# Machine-learning estimates for known or invented materials (not simulated directly)

Calculations on diffusion of interstitial magnesium in Dy₂MgS₄ (No. 36) (ion charge: 1, path: the easiest) with ML-HSE06 on a learned potential's paths yield a migration barrier of 0.93 eV. Calculations on iron vacancy (V(Fe)) diffusion in TaFeCo (No. 62) (path: the easiest) with ML-r2SCAN on a learned potential's paths yield a migration barrier of 1.39 eV. With ML-r2SCAN on a learned potential's paths, we obtain for Tc migration by the interstitial mechanism in YTc3Si (P4/nmm) (path: the easiest) a migration barrier of 0.73 eV. Calculations on Be migration by the vacancy mechanism in BeS (F-43m) (charge: 2, path: the easiest) with ML-r2SCAN on a learned potential's paths yield a migration barrier of 1.70 eV. With ML-HSE06 on a learned potential's paths, we obtain for bromine vacancy (V(Br)) diffusion in SnBr₂ (No. 62) (ion charge: -1, path: the easiest) a migration barrier of 0.28 eV. Calculations on oxygen vacancy (V(O)) diffusion in TiSi₃O₈ (No. 2) (ion charge: -2, path: the easiest) with ML-HSE06 on a learned potential's paths yield a migration barrier of 1.05 eV. Calculations on Ta migration by the interstitial mechanism in TaIrGe (F-43m) (charge: 1, path: the easiest) with ML-HSE06 on a learned potential's paths yield a migration barrier of 1.69 eV. Calculations on cobalt vacancy (V(Co)) diffusion in Co₇Ge₄ (No. 187) (path: the easiest) with ML-r2SCAN on a learned potential's paths yield a migration barrier of 1.24 eV.